Estimated by a model fitted to DFT

monoclinic HfO2 (space group P21/c), P on O's site next to interstitial N by ML-estimated HSE06 => Eb (P_O′ + N_i′′′ -> (P_O-N_i)′′′′, energy cost of separating the pair) -0.34 eV
sinoite (Si2N2O), K_i–C_N center by surrogate HSE06 => Eb (C_N× + K_i• -> (C_N-K_i)•, energy cost of separating the pair) 0.15 eV
cubic InP (space group F-43m), Sc_In–B_In center by surrogate HSE06 => Eb (B_In× + Sc_In× -> (B_In-Sc_In)×, energy cost of separating the pair) -0.01 eV
rutile GeO2, Li_Ge–F_O center by ML-HSE06 => Eb (EF at midgap, energy cost of separating the pair) 2.01 eV